These calculated values have been blurred a little, so none is exact.

For the migration barrier within the (0 0 1) plane of Se migration by the vacancy mechanism in SiC (P63mc, 4H, on Si's site, paired with a vacancy of Si, charge -2), approximate r2SCAN yields about 5.43 eV.
Property: migration barrier E_m in the [0 0 1] direction; system: migration of the S interstitial in SnO2 (stannic oxide) (P42/mnm, tetragonal, rutile, 2+ charge state); approximate HSE06 value: about 1.52 eV.
For migration of the He interstitial in Cu2O (copper(I) oxide) (Pn-3m, cubic, cuprite, neutral charge state), the energy barrier for three-dimensional migration at the approximate r2SCAN level of theory is about 0.10 eV.
For vacancy-mediated Pd diffusion on the Ru sublattice in Ru (ruthenium metal) (P63/mmc, hexagonal, hcp), the energy barrier for three-dimensional migration at the approximate r2SCAN level of theory is 2.55 eV.
The energy barrier for three-dimensional migration that approximate HSE06 assigns to Cl migration by the vacancy mechanism in ZnSe (F-43m, zinc-blende, on Se's site, paired with a vacancy of Se, charge +3) (remark: The guest and the vacancy have formal charges of one sign, so they may repel, and be kept together only by the definition) is about 1.33 eV.
Our approximate HSE06 estimate of the energy barrier for three-dimensional migration for migration of the La interstitial in GaAs (gallium(III) arsenide) (F-43m, cubic, zinc-blende, 3+ charge state) is 1.11 eV.
For the energy barrier for three-dimensional migration for Ag migration by the interstitial mechanism in TiO2 (I41/amd, anatase, charge +2, unpaired electrons: 1), the approximate HSE06 value is about 0.59 eV.
